Estimates for ideal, clean interfaces

Calculations on P63/mmc Mg(0001) on I41/amd HfSiO4(101) with ML-predicted r2SCAN+rVV10 (remark: this method failed a lab check: work of separation) yield a work of separation of 1.33 J/m2.

With ML-predicted r2SCAN+rVV10, we obtain for perovskite Ti$_{3}$AlN (110) on a tetragonal CuAlS$_{2}$ (110) substrate (remark: this method failed a lab check: work of separation) a work of separation of 2.8 J/m2.

Calculations on cubic TaIr$_{3}$ (100) on a tetragonal Hf$_{2}$Si (211) substrate with ML-predicted r2SCAN+rVV10 yield a work of separation of 5.66 J/m2.

With ML-predicted r2SCAN+rVV10, we obtain for P63/mmc Mo2GaC(0001) on P63/mmc V2GaC(0001) a work of separation of 6.47 J/m2.

Calculations on Cmcm ScGe2(001) on Pm-3m K3OI(100) with ML-predicted r2SCAN+rVV10 (remark: this method failed a lab check: work of separation) yield a work of separation of 1.29 J/m2.

Calculations on I41md TaAs(001) on Pm-3m Cu3Au(110) with ML-predicted r2SCAN+rVV10 yield a work of separation of 3.74 J/m2.

Calculations on face-centered cubic Pd (111) on a hexagonal AlB$_{2}$ (10$\bar{1}$1) substrate with ML-predicted r2SCAN+rVV10 yield a work of separation of 4.06 J/m2.

With ML-predicted r2SCAN+rVV10, we obtain for orthorhombic Zr$_{3}$AlN (021) on a tetragonal TaRu (101) substrate a work of separation of 4.17 J/m2.

With ML-predicted r2SCAN+rVV10, we obtain for L12 TmIn$_{3}$ (110) on a half-Heusler DyNiSb (110) substrate (remark: this method failed a lab check: work of separation) a work of separation of 2.15 J/m2.

With ML-predicted r2SCAN+rVV10, we obtain for body-centered cubic Mo (110) on a trigonal CaMg$_{2}$N$_{2}$ (0001) substrate (remark: this method failed a lab check: work of separation) a work of separation of 1.94 J/m2.

Calculations on orthorhombic Ir$_{3}$Si$_{4}$ (100) on an ilmenite-type CaSnO$_{3}$ (01$\bar{1}$2) substrate with ML-predicted r2SCAN+rVV10 (remark: this method failed a lab check: work of separation) yield a work of separation of 2.36 J/m2.

With ML-predicted r2SCAN+rVV10, we obtain for trigonal Zr$_{5}$Te$_{6}$ (10$\bar{1}$0) on a cubic SrF$_{2}$ (111) substrate (remark: this method failed a lab check: work of separation) a work of separation of 0.56 J/m2.

Calculations on hexagonal YB$_{2}$ (10$\bar{1}$0) on a cubic BeS (110) substrate with ML-predicted r2SCAN+rVV10 (remark: this method failed a lab check: work of separation) yield a work of separation of 1.8 J/m2.

With ML-predicted r2SCAN+rVV10, we obtain for cubic LaSn$_{3}$ (110) on a face-centered cubic Au (110) substrate a work of separation of 2.22 J/m2.

Calculations on Pbam Ru5Si3(010) on P-3m1 MgAl2C2(10-11) with ML-predicted r2SCAN+rVV10 (remark: this method failed a lab check: work of separation) yield a work of separation of 2.55 J/m2.

Calculations on P42/mnm TiO2(100) on C2/m Ga4GeO8(001) with ML-predicted r2SCAN+rVV10 yield a work of separation of 1.54 J/m2.